Estimates for ideal, clean interfaces

* Fm-3m NiSi2(111) on P63mc MoN(11-20): surrogate r²SCAN+rVV10 separation work 2.73 J/m²